Estimated by a model fitted to DFT

compound  space group  system  theory  migration barrier [eV]
GeO2  P42/mnm  C migration by the vacancy mechanism, rutile, on O's site, paired with a vacancy of O, charge -2  surrogate r2SCAN  3.62
zirconium(IV) silicate (ZrSiO4)  I4_1/amd  Cd interstitial migration, zircon-type, q = +2  surrogate r2SCAN  0.14
yttrium aluminium garnet (Y3Al5O12)  Ia-3d  O-vacancy-assisted migration of O-site Cl, garnet, q = +1  surrogate HSE06  3.71
In2O3  Ia-3  Ta migration by the interstitial mechanism, bixbyite, charge +2  ML-r2SCAN  1.73
zinc telluride (ZnTe)  -  Zn-vacancy-assisted migration of Zn-site Y, q = -1  ML-HSE06  1.5
nickel monosilicide (NiSi)  Pnma  Ni-vacancy-assisted migration of Ni-site Ge, orthorhombic  ML-r2SCAN  2.37
titanium(IV) oxide (TiO2)  I4_1/amd  Ti-vacancy-assisted migration of Ti-site Mn, anatase, q = -1  estimated HSE06  2.45
magnesium monoxide (MgO)  -  Ag interstitial migration, q = 0  estimated r2SCAN  0.34
trisilicon tetranitride (Si3N4)  P6_3/m  N-vacancy-assisted migration of N-site Se, β-phase, q = +2  ML-estimated r2SCAN  5.11
disilicon dinitride oxide (Si2N2O)  Cmc2_1  P interstitial migration, orthorhombic, q = +5  ML-r2SCAN  2.32
yttrium sesquioxide (Y2O3)  Ia-3  P interstitial migration, bixbyite, q = -1  ML-predicted r2SCAN  1.43
elemental silicon (Si)  -  Si-vacancy-assisted migration of Si-site H, q = -1  surrogate r2SCAN  1.87
titanium (Ti)  P6_3/mmc  Ti-vacancy-assisted migration of Ti-site La, hcp  estimated r2SCAN  1
zirconium(IV) oxide (ZrO2)  P2_1/c  Co interstitial migration, monoclinic, q = +2  ML-predicted HSE06  3.03
SiC  P63mc  Cu migration by the vacancy mechanism, 4H, on Si's site, paired with a vacancy of Si, charge -1  estimated r2SCAN  3.78
aluminium nitride (AlN)  -  Cr interstitial migration, q = +2  ML-r2SCAN  2.43
GaAs  F-43m  vanadium migration by the interstitial mechanism, zinc-blende, charge +1  ML-estimated r2SCAN  1
yttrium oxide fluoride (YOF)  R-3m  La interstitial migration, rhombohedral, q = +3  ML-estimated HSE06  2.33
hafnium(IV) silicate (HfSiO4)  I4_1/amd  O-vacancy-assisted migration of O-site Se, zircon-type, q = 0  estimated r2SCAN  4.33
scandium sesquioxide (Sc2O3)  Ia-3  N interstitial migration, bixbyite, q = -1  surrogate r2SCAN  1.66
SnO2  P42/mnm  W migration by the interstitial mechanism, rutile, charge +1  estimated r2SCAN  1.16
gallium mononitride (GaN)  -  Si interstitial migration, q = 0  estimated r2SCAN  1.2
carbon (C)  Fd-3m  B interstitial migration, diamond-cubic, q = +3  ML-predicted r2SCAN  1.26
nickel disilicide (NiSi2)  Fm-3m  Ni-vacancy-assisted migration of Ni-site Ba, fluorite-type  estimated r2SCAN  3.75